# Output of a DFT surrogate for possibly hypothetical materials

compound	functional	remark	W_sep [J/m2]
Au(111) on Si-ended Mo3Si(110) (A15 structure)	ML-r²SCAN+rVV10	this method failed a lab check	2.57
Ca(001)/Ca-terminated orthorhombic perovskite-type CaSnO₃(010) interface	ML-r²SCAN+rVV10	this method failed a lab check	1.38
CoAl(110)/lithiophosphate-type Li₃PO₄(110) interface	ML-r²SCAN+rVV10	this method failed a lab check	0.49
Ca(111)/δ-MoN-type MoN(101̄0) interface	ML-r²SCAN+rVV10	this method failed a lab check	2.24
Mo(110)/BN(110) (zinc blende type) interface	ML-r²SCAN+rVV10	this method failed a lab check	2.83
Al₃Sc(111)/SiO₂(111) (α-cristobalite type) interface	ML-r²SCAN+rVV10	this method failed a lab check	0.79
Sb(0001)/zinc blende-type BP(110) interface	ML-r²SCAN+rVV10	this method failed a lab check	0.57
Rh(111) on VB(101) (CrB structure)	ML-r²SCAN+rVV10	this method failed a lab check	4.97
Cd(0001)/rock salt-type SrO(110) interface	ML-r²SCAN+rVV10	this method failed a lab check	1.15
Sn(100)/MnP-type PtSi(011) interface	ML-r²SCAN+rVV10	this method failed a lab check	1.50
Ru(0001)/C40-type NbSi₂(0001) interface	ML-r²SCAN+rVV10	this method failed a lab check	5.28
Os(0001)/rock salt-type LiCl(001) interface	ML-r²SCAN+rVV10	this method failed a lab check	0.46
Cd(0001)/rhombohedral perovskite-type LaAlO₃(112̄0) interface	ML-r²SCAN+rVV10	this method failed a lab check	0.63
Ba(110) on TaN(110) (rock salt structure)	ML-r²SCAN+rVV10	this method failed a lab check	2.23
Al₃Sc(111)/CuAl2-type Ni₂B(101) interface	ML-r²SCAN+rVV10	this method failed a lab check	3.89
RuAl(110) on LiF(110) (rock salt structure)	ML-r²SCAN+rVV10	this method failed a lab check	0.61